Estimates, from a fitted model

# ML-estimated elastic stiffness constant C33 [GPa]; ML-estimated volume modulus [GPa]; ML-estimated Debye θ [K]; ML-estimated thermal conductivity [W/(m K)]
ZnIF, 28 22.6 175 1.63
As0.99Ta0.01, 55 40.6 277 11.8
calcium rhodium fluoride CaRh2F8, 90 38.7 302 2.07
indium gallium selenide In1.81Ga0.19Se3, 55 34.0 186 1.08